A fitted model's guesses for known or invented materials (not simulated directly).

## Ta$_{2}$GaNi$_{2}$As$_{3}$ [Pnma]
ML-r2SCAN results
phonon-limited resistivity at 300 K: 51 μΩ cm

## Tl(0001)/LaGaO$_{3}$(010)
ML-r²SCAN+rVV10 with HSE06 band edges results
electron barrier: 2.57 eV

## Sr$_{9}$LiZn$_{4}$BO$_{15}$ [P$\bar{1}$]
ML-r²SCANh results
remark: without LO-TO splitting
highest zone-center phonon: 952 cm⁻¹

## glassy SnO$_{2}$–TiO$_{2}$–Ta$_{2}$O$_{5}$–ZrO$_{2}$ (62.4 mol% SnO$_{2}$, 18.3 mol% TiO$_{2}$, 7.5 mol% Ta$_{2}$O$_{5}$, 11.8 mol% ZrO$_{2}$)
ML-r2SCAN results
remark: a learned potential made the glass
static dielectric constant: 17.3

## ScIn [Pm$\bar{3}$m]
ML-r2SCAN results
phonon-limited resistivity at 300 K: 22.6 μΩ cm

## glassy ZnO-WO$_{3}$ (molar ratio 79:21)
ML-r²SCAN+rVV10 results
remark: a learned potential made the glass
Young's modulus: 69 GPa

## Al3Sc(111) on BeO(11−20) (wurtzite structure)
ML-r²SCAN+rVV10 with HSE06 band edges results
electron barrier: 4.63 eV

## K$_{3}$PuIn$_{2}$O$_{8}$(311) [Fd$\bar{3}$m]
ML-r2SCAN results
ionization energy: 4.17 eV